Surrogate-model predictions

Fd-3m Pd13Te3(111) on top of Fd-3m LaRh2(111) was studied in ML-r2SCAN+rVV10, where its work of separation (WoS) equals 3.68 J m-2.
Within ML-r2SCAN+rVV10, Cmcm ZrSi(001) on Cmcm Hf3AlN(001) is found to have a work of separation (WoS) of 2.86 J m-2.
Within ML-r2SCAN+rVV10, P6_3/mcm Ta5N6(0001) on top of Fm-3m CaF2(111) (remark: this method failed a lab check: work of separation) is found to have a work of separation (WoS) of 1.23 J m-2.
Within ML-r2SCAN+rVV10, Aea2 Si2CN4(100) on top of Fm-3m PbTe(100) is found to have a work of separation (WoS) of 0.46 J m-2.